amorphous Si21.8B14.6O59.8N3.8
functional: ML-r²SCAN
remark: a learned potential made the glass
static dielectric constant ε0: 3.76